Surrogate-model predictions

ML-r²SCAN+rVV10 gives hexagonal Re(10-11) grown on hexagonal VP(10-10) an interfacial work of separation of 4.22 J m⁻².

ML-r²SCAN+rVV10 predicts that cubic PdCu3(110) grown on orthorhombic NiGe(001) has an interfacial work of separation of 3.15 J m⁻².

ML-r²SCAN+rVV10 gives cubic ZrN(100) grown on hexagonal Hf2S(10-12) an interfacial work of separation of 3.17 J m⁻².

ML-r²SCAN+rVV10 gives cubic TaN(100) grown on orthorhombic PbBr2(100) (remark: this method failed a lab check: work of separation) an interfacial work of separation of 0.98 J m⁻².

ML-r²SCAN+rVV10 gives rhombohedral MgAl2Se4(0001) grown on orthorhombic AgCuS(100) an interfacial work of separation of 0.25 J m⁻².

ML-r²SCAN+rVV10 gives orthorhombic PtGe2(010) grown on hexagonal PtSb(10-10) an interfacial work of separation of 1.29 J m⁻².

ML-r²SCAN+rVV10 predicts that 3C-Ag(111) grown on rhombohedral Sb2Te2Se(0001) (remark: this method failed a lab check: work of separation) has an interfacial work of separation of 0.67 J m⁻².

ML-r²SCAN+rVV10 predicts that orthorhombic YSi(111) grown on orthorhombic Pd3Te2(010) has an interfacial work of separation of 2.32 J m⁻².

ML-r²SCAN+rVV10 gives γ-Ni(100) grown on orthorhombic Cd2GeAs4(001) (remark: this method failed a lab check: work of separation) an interfacial work of separation of 2.21 J m⁻².

ML-r²SCAN+rVV10 predicts that Pm-3m CoAl(111) on Pnnm RuAs2(010) (remark: this method failed a lab check: work of separation) has an interfacial work of separation of 2.92 J m⁻².

ML-r²SCAN+rVV10 predicts that Cmce Ga(111) on Pnma AlO2H(100) (remark: this method failed a lab check: work of separation) has an interfacial work of separation of 0.42 J m⁻².

ML-r²SCAN+rVV10 predicts that hexagonal Nb5N6(10-10) grown on cubic YMg(100) has an interfacial work of separation of 4.36 J m⁻².